Approximate values: calculated results with some random noise added.

We report the approximate r²SCAN+rVV10 with HSE06 band edges electron barrier from the lower sheet into the upper for 1L-LaOCl/1L-WSe₂ as about 1.4 eV.
The unrelaxed work of separation for Hf on amorphous HfSiO4 (remark: a learned potential made the glass), according to approximate r²SCAN, is about 2.43 J/m².
Approximate PBE0 transition level above valence band (+1/0) for a B-on-N antisite next to a vacant N site in h-BN: 2.3 eV.
For a Ge dopant on an Al site next to a S dopant on a N site in AlN, we find the approximate HSE06 binding energy (positive if they attract) (Ge_Al(+1) + S_N(+1) → Ge_Al–S_N(+2)) to be -0.94 eV.
The approximate r²SCAN number for the shift of the band offsets (Al0.25Ga0.75N less GaN) of Te substituting for N at the Al₀.₂₅Ga₀.₇₅N/GaN(0001) heterointerface (sheet concentration of 2.85×10¹⁴ atoms/cm²) is 0.17 eV.
Checked the approximate r²SCAN binding energy (positive if they attract) (B_Si(-1) + P_Si(-3) → B_Si–P_Si(-4)) for a B dopant on a Si site next to a P dopant on a Si site in β-Si₃N₄ (P6₃/m) (remark: some electrons of B_Si–P_Si(-4) may be the host's own; B_Si–P_Si(-4) may not be converged; some electrons of P_Si(-3) may be the host's own) and got -1.47 eV.
Next is the tetragonal SrCu₂O₂(100)/rhombohedral MgPdF₆(011̄2) heterointerface, where approximate r²SCAN+rVV10 with HSE06 band edges puts the valence offset (film less substrate) at 2.32 eV.
As for As on C's site next to Ge on C's site in C (Fd-3m) (remark: As_C–Ge_C(-1) has rearranged away from the named sites; the host may rearrange around As_C–Ge_C(-1)), the binding energy (positive if they attract) (As_C(0) + Ge_C(0) + e⁻ → As_C–Ge_C(-1)) with approximate HSE06 comes out at 0.12 eV.
For the binding energy (positive if they attract) (F_C(-1) + P_C(+1) → F_C–P_C(0)) for F on C's site next to P on C's site in 4H-SiC (P63mc), the approximate HSE06 value is about 1.39 eV.
In this work, the segregation energy (from the interior of Si) for Al substituting for Si at the interface between GaP and the Si(001) substrate (sheet concentration of 1.69×10¹⁴ atoms/cm²) at the approximate HSE06 level is about -1.18 eV.
Evaluating the transition level above valence band (+1/0) for a Cu dopant on a Zn site next to interstitial Li in ZnO with approximate r²SCAN gives about 1.17 eV.
Our approximate r²SCAN estimate of the segregation energy per defect for a Σ5(210) grain boundary in Cu with a vacancy at the tight site is about -0.82 eV.
This section concerns an Al dopant on a Zr site next to interstitial F in monoclinic ZrO₂ (P2₁/c) (remark: Al_Zr–F_i(0) can rearrange into a lower defect; Al_Zr–F_i can rearrange into a lower defect; the host may rearrange around F_i(0); F_i can rearrange into a lower defect), whose binding energy (positive if they attract) (between neutral defects) in approximate HSE06 is about 1.73 eV.
In the approximate r²SCAN+rVV10 description of P42/mnm TaO2(110) on Pnma TiB(001), the work of separation is 3.2 J/m².
In approximate r²SCAN, the transition level above valence band (+1/0) associated with the C self-interstitial next to interstitial H in 4H-SiC is about 0.78 eV.
The migration barrier (within the (0 0 1) plane) obtained with approximate r²SCAN for diffusion of interstitial Br in ordered zinc-blende In₀.₅Ga₀.₅As (P4̄m2, charge state +1) is 1.26 eV.
